Estimated by a model fitted to DFT

Calculations on a complex of tungsten incorporated on the aluminum sublattice and zinc incorporated on the aluminum sublattice in 2H-aluminium nitride with ML-DFT-HSE06 yield a complex binding energy (> 0 is attractive) for Fermi energy at mid-gap of 0.8 eV.
With ML-estimated DFT-HSE06, we obtain for a complex of phosphorus incorporated on the hafnium sublattice and zirconium incorporated on the hafnium sublattice in monoclinic hafnium dioxide (space group P21/c, no. 14) a complex binding energy (> 0 is attractive) for (P_Hf–Zr_Hf)^{•} from P_Hf^{•} + Zr_Hf^{×} of 0.07 eV.
With ML-estimated DFT-HSE06, we obtain for a complex of zinc incorporated on the gallium sublattice and interstitial beryllium in β-gallia a complex binding energy (> 0 is attractive) for (Zn_Ga–Be_i)^{•} from Zn_Ga′ + Be_i^{••} of 1.29 eV.
Calculations on a complex of aluminum incorporated on the magnesium sublattice and titanium incorporated on the magnesium sublattice in MgO (magnesia) (space group Fm-3m, no. 225) with ML-predicted DFT-HSE06 yield a complex binding energy (> 0 is attractive) for Fermi energy at mid-gap of -0.38 eV.